Estimated by a model fitted to DFT

We ran surrogate r2SCAN+rVV10 on hexagonal Ti$_{2}$AlC (0001) covered by hexagonal Sc$_{5}$Ge$_{3}$ (0001) and found that its interface separation energy is 3.4 J m-2.
We ran surrogate r2SCAN+rVV10 on P63/mmc Sm(0001) on Pm-3m MgPd(110) and found that its interface separation energy is 2.29 J m-2.
We ran surrogate r2SCAN+rVV10 on tetragonal CuAlS$_{2}$ (101) covered by rhombohedral BaGeF$_{6}$ (11-20) and found that its interface separation energy is 0.41 J m-2.
We ran surrogate r2SCAN+rVV10 on I-4 Zr3Te(110) on R-3m B13C2(01-12) and found that its interface separation energy is 5.11 J m-2.
When cubic LaPt$_{2}$ (110) covered by hexagonal ZrTe (10-10) is calculated with surrogate r2SCAN+rVV10, the interface separation energy is 1.35 J m-2.
We ran surrogate r2SCAN+rVV10 on Pnma Sn2S3(001) on Fm-3m Xe(110) and found that its interface separation energy is 0.14 J m-2.
We ran surrogate r2SCAN+rVV10 on Ni(001) on CaF2(110) (fluorite structure) (remark: this method failed a lab check: a work of adhesion's change between two substrates) and found that its work of interfacial separation per unit area is 0.67 J m-2.
When the B-ended aluminium diboride-type AlB$_{2}$ (0001)/Rh (111) interface is calculated with surrogate r2SCAN+rVV10 (remark: this method has passed no lab check, and failed one on pairs that react), the work of interfacial separation per unit area is 4.31 J m-2.
When Fm-3m Rh2P(110) on Fm-3m TaN(100) is calculated with surrogate r2SCAN+rVV10, the interface separation energy is 2.92 J m-2.
We ran surrogate r2SCAN+rVV10 on P4/nmm Ta2Se(001) on Fm-3m Co(110) and found that its interface separation energy is 1.39 J m-2.
We ran surrogate r2SCAN+rVV10 on cubic CdS (110) covered by cubic YPd$_{3}$ (100) (remark: this method failed a lab check: work of separation) and found that its interface separation energy is 1.84 J m-2.
When cubic SnTe (100) covered by trigonal SrMg$_{2}$As$_{2}$ (0001) is calculated with surrogate r2SCAN+rVV10, the interface separation energy is 0.57 J m-2.